Values estimated by a neural network (not first-principles results).

Within ML-HSE06 with spin–orbit coupling, the AlAs/InAlAs (In fraction 0.5) heterojunction, pseudomorphic on GaAs(110) (remark: this method failed a lab check) is found to have a hole barrier from the first layer into the second of -0.50 eV.